Specification: ML-estimated Debye temperature θ_D of Ca2Pt2Pb [C2/c], 200 K